These calculated values have been blurred a little, so none is exact

The P–As complex (P_C–As_C) in diamond (carbon) was studied in approximate HSE06 (remark: As_C–P_C(-1) has rearranged away from the named sites; the host may rearrange around As_C–P_C(-1); As_C–P_C(-2) has rearranged away from the named sites; the host may rearrange around As_C–P_C(-2)), where its transition level above valence band (-1/-2) equals 4.9 eV.

The vacancy–Ga complex (V_Al–Ga_Al) in sapphire (aluminum oxide) was studied in approximate HSE06 (remark: Ga_Al–v_Al can rearrange into a lower defect), where its transition level below conduction band (-2/-3) equals 5.89 eV.

Hf on Zr's site next to Y on Zr's site in monoclinic ZrO2 (space group P21/c) was studied in approximate HSE06, where its binding energy (positive if they attract) (Hf_Zr(0) + Y_Zr(-1) → Hf_Zr–Y_Zr(-1)) equals 0.47 eV.

Within approximate HSE06, Sc on Hf's site next to Ta on Hf's site in HfO2 (space group Pca21) is found to have a transition level above valence band (0/-1) of 4.63 eV.